Approximate values from a learned model for materials that may not exist (not first-principles results):

Within ML-HSE, CaAl2As2 (10-11) (P6_3/mmc) (from the bulk band edges) is found to have an E_vac − E_VBM of 3.2 eV.

Within ML-r²SCAN+rVV10 with HSE06 band edges, SnS (100) [Pnma] grown on CdP2 (100) [Pna2_1] is found to have a valence band offset ΔEv (positive if lower in CdP2) of 0.0 eV.

Within ML-HSE06 with spin–orbit coupling, AlGaSb (68.75% Al)/In0.5Ga0.5As0.5Sb0.5 on GaSb(001) (remark: this method failed a lab check) is found to have a valence band offset ΔEv (positive if lower in In0.5Ga0.5As0.5Sb0.5) of 0.0 eV.

SrMgCl4 (P-4m2) was studied in ML-r²SCAN, where its ε_elec from r2SCAN equals 2.7.

KNa2YI6 (R3) was studied in ML-r²SCAN+rVV10, where its compression modulus equals 14 GPa.

Hf7Mn3Se9S11 (P3m1) was studied in ML-r²SCAN+rVV10, where its r2SCAN-BTE orientationally averaged lattice thermal conductivity at 300 K in the isotopically pure limit equals 8 W/(m K).

CaZn2P2 (0001) [P-3m1] covered by YGe (010) [Cmcm] was studied in ML-r²SCAN+rVV10 with HSE06 band edges (remark: this method failed a lab check), where its n-type Schottky barrier height equals 0.7 eV.

Within ML-HSE, indium on the germanium site (In_Ge) in ZnGeAsP (Cc) (remark: further charges may be stable) is found to have a (0/-) level relative to the valence band maximum of 0.0 eV.

Within ML-r²SCAN+U, CaInZrF6 (P2_1/c) is found to have a predicted Eg of 1.8 eV.

Co3Sn2Se2 (R-3m) was studied in ML-r²SCAN, where its unscreened plasma frequency equals 1.7 eV.

Within ML-r²SCAN, the (101) surface of Zr4NbN2 (I4/mmm) is found to have a WF of 3.3 eV.

CaMgSnO4 (P2_1/c) was studied in ML-r²SCAN (remark: without LO-TO splitting), where its highest phonon wavenumber at q = 0 (without LO–TO splitting) equals 688 cm⁻¹.

Within ML-HSE, amorphous Ga/Sc-doped SiO2 (11 cation % Ga and 10 cation % Sc) (remark: a learned potential made the glass) is found to have a predicted band gap including tail states of 5.8 eV.

Within ML-r²SCAN+rVV10, Rb4IBr3 (Cmmm) is found to have a hole effective mass of 3.2 m0.

Within ML-HSE, Cs2PdI2Cl4 (I4/mmm) is found to have an optical dielectric constant of 6.2.

amorphous Si17.1Ti14.9Te4.4O45.9N17.8 was studied in ML-r²SCAN+rVV10 (remark: a learned potential made the glass), where its energy of formation equals -2.4 eV/atom.